These calculated values have been blurred a little, so none is exact.

The approximate HSE06 prediction for the binding energy (positive if they attract) (between neutral defects) of C on Si's site next to Si on C's site in 4H-SiC (P63mc) is 2.09 eV.
For the (Mg_Si + Mg_Si) complex in beta-silicon nitride (P63/m, hexagonal) (remark: the host may rearrange around Mg_Si–Mg_Si(0)), we find the approximate HSE06 binding energy (positive if they attract) (between neutral defects) to be 2.32 eV.
The approximate HSE06 value of the binding energy (positive if they attract) (between neutral defects) for the (Si_C + F_i) complex in 4H-silicon carbide is 1.60 eV.
Property: binding energy (positive if they attract) (between neutral defects); system: the (N_O + Ti_In) complex in bixbyite indium(III) oxide; approximate HSE06 value: about 1.3 eV.
The approximate HSE06 data give the binding energy (positive if they attract) (between neutral defects) for the (Ti_Hf + N_i) complex in monoclinic hafnia (P21/c, monoclinic) (remark: Ti_Hf–N_i can rearrange into a lower defect; N_i can rearrange into a lower defect) as about 0.32 eV.
For a system consisting of the (Sc_Ga + Sc_Ga) complex in gallium nitride, the approximate HSE06 binding energy (positive if they attract) (between neutral defects) is about 0.10 eV.
The binding energy (positive if they attract) (between neutral defects) obtained with approximate HSE06 for the (Al_Hf + F_i) complex in monoclinic hafnia (remark: Al_Hf–F_i(0) can rearrange into a lower defect; Al_Hf–F_i can rearrange into a lower defect; the host may rearrange around F_i(0); F_i can rearrange into a lower defect) is about 1.6 eV.
